| Crystal | Space group | Case | Method | Remark | Result |
|---|---|---|---|---|---|
| AgBi5Te8 | F-43m | neutral Te vacancy, Te-rich | ML-r2SCAN | - | defect formation enthalpy ΔH_f 1.24 eV |
| Cs4Fe16GeTe19 | C2 | (22-1) surface | ML-r2SCAN | - | E_surf 0.20 J m⁻² |
| Ti2Pd3 on β-Ga2O3(001) | - | - | ML-r²SCAN with HSE06 band edges | this method failed a lab check | Schottky barrier Φ_n 0.06 eV |
| EuGaP | P4/nmm | Eu and Ga on each other's sites, charge: 0 | ML-r²SCAN+rVV10 | - | energy required to interchange two atoms on nearby lattice sites 3.31 eV |
| Hf3WO5 | Cmcm | - | ML-r2SCAN | - | bulk modulus B 224 GPa |
| Sb4OI2 | Cm | - | ML-r²SCAN+rVV10 | - | heat of formation -0.40 eV per atom |
| La5ZnPb3 | P63/mcm | (11-22) surface plane | ML-r2SCAN | - | E_surf 0.80 J m⁻² |
| WSe2 monolayer on a Zr(0001) electrode | - | - | ML-r²SCAN+rVV10 | - | W_ad (unrelaxed) 1.81 J m⁻² |